Learned estimates of DFT results for materials that may not exist (not simulated directly)

Calculations on iron on the oxygen site in FeO (ferrous oxide) (P4<sub>2</sub>/mmc, #131) with ML-r2SCAN with HSE06 band edges (remark: further charges may be stable) yield a transition level above valence band (+1/0) of 0.89 eV. Calculations on Al on Mg's site in MgGa2SiAs4 (I-42m) with ML-r2SCAN with HSE06 band edges (remark: further charges may be stable) yield a transition level above valence band (+1/0) of 1.58 eV. With ML-DD-RSH-CAM, we obtain for O vacancy in CdPdHf2O7 (Cmcm) (remark: further charges may be stable) a transition level above valence band (+1/0) of 2.29 eV. With ML-DD-RSH-CAM, we obtain for a polonium monovacancy in Tl<sub>4</sub>Hf<sub>3</sub>Po<sub>12</sub> (P-1, #2) (remark: further charges may be stable) a transition level above valence band (+1/0) of 0.41 eV. With ML-r2SCAN+rVV10 with HSE06 band edges, we obtain for sodium-site gadolinium in Na<sub>3</sub>Tm<sub>2</sub>InSe<sub>6</sub> (C2/m, #12) (remark: further charges may be stable; 4f levels left out) a transition level above valence band (+1/0) of 2.09 eV. Calculations on Se on N's site in Ba2VN3 (Cmce) with ML-DFT-HSE06 (remark: further charges may be stable) yield a transition level above valence band (+1/0) of 1.91 eV. With ML-r2SCAN with HSE06 band edges, we obtain for beryllium-site aluminum in NaBe<sub>14</sub>Cu<sub>3</sub>Te<sub>9</sub>Se<sub>7</sub> (Pm, #6) (remark: further charges may be stable) a transition level above valence band (+1/0) of 1.63 eV. With ML-DFT-HSE06, we obtain for Ba vacancy in Ba4Zr3TiO12 (Im-3m) (remark: further charges may be stable) a transition level above valence band (+1/0) of 0.65 eV. With ML-r2SCAN with HSE06 band edges, we obtain for a strontium monovacancy in SrMgIn<sub>2</sub>O<sub>5</sub> (P2<sub>1</sub>, #4) (remark: further charges may be stable) a transition level above valence band (+1/0) of 0.65 eV. With ML-DFT-HSE06, we obtain for an oxygen monovacancy in ZnCrO<sub>4</sub> (zinc chromate) (Cmcm, #63) (remark: further charges may be stable) a transition level above valence band (+1/0) of 2.66 eV. With ML-r2SCAN with HSE06 band edges, we obtain for Fe on Hf's site in La2Hf2O7 (Fd-3m) (remark: further charges may be stable) a transition level above valence band (+1/0) of 1.45 eV. Calculations on F on O's site in BaTi2O5 (Pnma) with ML-DD-RSH-CAM (remark: further charges may be stable) yield a transition level above valence band (+1/0) of 4.61 eV. Calculations on phosphorus on the gallium site in ordered GaAs<sub>0.5</sub>P<sub>0.5</sub> (R3m, #160) with ML-DFT-HSE06 (remark: further charges may be stable) yield a transition level above valence band (+1/0) of 1.09 eV. Calculations on sulfur-site bromine in BaS<sub>2</sub> (barium disulfide) (C2/c, #15) with ML-DFT-HSE06 (remark: further charges may be stable) yield a transition level above valence band (+1/0) of 1.57 eV. With ML-r2SCAN with HSE06 band edges, we obtain for nitrogen-site oxygen in MgHfN<sub>2</sub> (I4<sub>1</sub>/amd, #141) (remark: further charges may be stable) a transition level above valence band (+1/0) of 1.77 eV. Calculations on the selenium self-interstitial in K<sub>2</sub>MnHf<sub>2</sub>Se<sub>6</sub> (C2/m, #12) with ML-DFT-HSE06 (remark: further charges may be stable) yield a transition level above valence band (+1/0) of 0.36 eV.